These calculated values have been blurred a little, so none is exact.

The entry for a sulfur-on-carbon substitution neighboring a sulfur-on-carbon substitution in 4H-silicon carbide records the approximate HSE06 hybrid DFT E_b (neutral defects, isolated defects minus complex) as 0.03 eV.
When a barium-on-hafnium substitution neighboring a fluorine-on-oxygen substitution in monoclinic hafnium oxide (remark: the host may rearrange around Ba_Hf(0)) is treated with approximate HSE06 hybrid DFT, the E_b (neutral defects, isolated defects minus complex) is about 4.68 eV.
For In on Ga's site next to Li on Ga's site in beta-Ga2O3 (C2/m), we find the approximate HSE06 hybrid DFT E_b (neutral defects, isolated defects minus complex) to be about -0.6 eV.
With approximate HSE06 hybrid DFT, the E_b (neutral defects, isolated defects minus complex) for a magnesium-on-silicon substitution neighboring a tin-on-silicon substitution in α-quartz silica (remark: the host may rearrange around Mg_Si–Sn_Si(0); the host may rearrange around Mg_Si(0)) is about 1.6 eV.
For reference, the approximate HSE06 hybrid DFT E_b (neutral defects, isolated defects minus complex) for a phosphorus-on-silicon substitution neighboring interstitial hydrogen in sinoite (disilicon dinitride oxide) is 3.62 eV.
Approximate HSE06 hybrid DFT puts the E_b (neutral defects, isolated defects minus complex) for substitutional magnesium neighboring substitutional nitrogen in diamond (carbon) at about 5.49 eV.
Using approximate HSE06 hybrid DFT, we find that the E_b (neutral defects, isolated defects minus complex) for an aluminum-on-gallium substitution neighboring a zirconium-on-gallium substitution in beta-gallium oxide is about -0.43 eV.
The approximate HSE06 hybrid DFT E_b (neutral defects, isolated defects minus complex) for Sn on Si's site next to interstitial O in diamond cubic Si (Fd-3m) is about 0.1 eV.
The short answer is that the approximate HSE06 hybrid DFT E_b (neutral defects, isolated defects minus complex) for substitutional phosphorus neighboring a silicon self-interstitial in c-silicon (remark: P_Si–Si_i(0) has rearranged away from the named sites) is about 0.85 eV.
With exchange and correlation described by approximate HSE06 hybrid DFT, the E_b (neutral defects, isolated defects minus complex) for a magnesium-on-copper substitution neighboring a nitrogen-on-oxygen substitution in cuprite cuprous oxide (remark: Mg_Cu–N_O(0) has rearranged away from the named sites) is about 1.89 eV.
